Machine-learning estimates, not calculations

Within ML-estimated HSE06, a pair made of a Lu substitutional on Hf and a Hf vacancy in monoclinic HfO2 (space group P2_1/c) is found to have a binding energy (positive if they attract) (Lu_Hf(-1) + v_Hf(-2) → Lu_Hf–v_Hf(-3)) of -0.02 eV.
Within ML-estimated HSE06, a pair made of an Ag substitutional on Ga and the Ga self-interstitial in GaN is found to have a binding energy (positive if they attract) (Fermi level at the conduction band's bottom) of 2.11 eV.
Within ML-estimated HSE06, a pair made of an O substitutional on Si and a Sc substitutional on Si in 4H-SiC is found to have a binding energy (positive if they attract) (Fermi level at the valence band's top) of 1.19 eV.
Within estimated HSE06, a pair made of a S substitutional on O and a Li interstitial in quartz-type GeO2 (remark: shallow levels aren't counted) is found to have a transition level above valence band (+1/-1) of 4.74 eV.
Within ML-estimated HSE06, a pair made of a P substitutional on Al and a Zr substitutional on Al in alpha-Al2O3 (space group R-3c) (remark: shallow levels aren't counted) is found to have a transition level above valence band (-3/-5) of 7.68 eV.
Within ML-estimated HSE06, a pair made of a Be substitutional on Si and a N interstitial in alpha-quartz SiO2 (space group P3_221) (remark: shallow levels aren't counted) is found to have a transition level above valence band (+2/+1) of 0.49 eV.
A pair made of a substitutional B dopant and a substitutional F dopant in Si was studied in ML-predicted HSE06 (remark: shallow levels aren't counted), where its transition level above valence band (+2/+1) equals 0.48 eV.
O-vacancy-assisted migration of O-site Br in β-Ga2O3 (+1 charge state) was studied in surrogate r2SCAN, where its migration barrier equals 3.58 eV.